Rough figures, taken from calculations and perturbed at random

At the approximate HSE06 hybrid DFT level, substitutional Mg on the Ga site in gallium(III) nitride shows an E(0/-) - E_VBM of -0.05 eV. According to approximate HSE06 hybrid DFT, the complex formed by substitutional Ba on the Hf site and substitutional Sr on the Hf site in baddeleyite-type hafnium dioxide (remark: the host may rearrange around Ba_Hf(0)) has a pairing energy for Ba_Hf^× + Sr_Hf′′ ⇌ (Ba_Hf–Sr_Hf)′′ (energy released on pairing) of 0.63 eV.